Nb2Ni2BiTe2O14 (space group #2) by ML-DFT-r2SCAN -> mh* 7.5 m0
barium orthotitanate (space group #227) by ML-r²SCAN+U -> heat of formation -3.22 eV atom⁻¹